Predictions of a model fitted to DFT for real and hypothetical materials:

Crystal; Space group; Theory; Refractive index n in the crystallographic c direction at λ = 589 nm
CsF5Hf; Imm2, #44; ML-r²SCAN shifted to the HSE06 gap; 1.48
Ba6Ir2Na2O17V2; P63/mmc, #194; ML-r²SCAN shifted to the HSE06 gap; 2.13
BaClCrI2; Aem2, #39; ML-r²SCAN+U+rVV10 shifted to the HSE06 gap; 2.26
K3PaS8Sc3; R-3m, #166; ML-r²SCAN+rVV10 shifted to the HSE06 gap; 2.09
F6KLaSr; P-6, #174; ML-r²SCAN shifted to the HSE06 gap; 1.51
Br5Cl4FeRb2Tc; I4mm, #107; ML-r²SCAN+U+rVV10 shifted to the HSE06 gap; 2.18
ClK3O; Pnma, #62; ML-r²SCAN+rVV10 shifted to the HSE06 gap; 1.66
Ge3MnO13Y4; P63, #173; ML-r²SCAN+U shifted to the HSE06 gap; 1.90
Ca2CrO4Cl; Pbcm; ML-r²SCAN+U shifted to the HSE06 gap; 1.93
LiO2Rb; P21/c, #14; ML-r²SCAN shifted to the HSE06 gap; 1.63
RbTlSiPbF10; C2/c; ML-r²SCAN shifted to the HSE06 gap; 1.60
BaDy2Te4; Pnma, #62; ML-r²SCAN+rVV10 shifted to the HSE06 gap; 3.20
Cl6Hg3S2Zr; P21/c, #14; ML-r²SCAN shifted to the HSE06 gap with spin–orbit coupling; 2.26
Fr2La2Mo2S13; Cmmm, #65; ML-r²SCAN+rVV10 shifted to the HSE06 gap; 2.72
AgBaF6LiSn; R3, #146; ML-r²SCAN shifted to the HSE06 gap; 1.75
Ga3O36Sn4Ti8V3; R3m, #160; ML-r²SCAN+rVV10 shifted to the HSE06 gap; 2.15
Tl3TcF7; Cm; ML-r²SCAN+rVV10 shifted to the HSE06 gap; 1.83
B2C2Mg; Pnnm, #58; ML-r²SCAN shifted to the HSE06 gap; 3.01
B2FeNi5O10; Pmc21, #26; ML-r²SCAN+U shifted to the HSE06 gap; 2.13
N3Sr2Ta; Cmcm, #63; ML-r²SCAN shifted to the HSE06 gap; 2.64
MnS6Si2Sr; C2/c, #15; ML-r²SCAN+rVV10 shifted to the HSE06 gap; 2.41
AsGaGd4S9; Aea2, #41; ML-r²SCAN shifted to the HSE06 gap; 2.74
Na3K3CdCl8; R-3m; ML-r²SCAN shifted to the HSE06 gap; 1.60
BaFe2O4; I41/a, #88; ML-r²SCAN shifted to the HSE06 gap; 2.09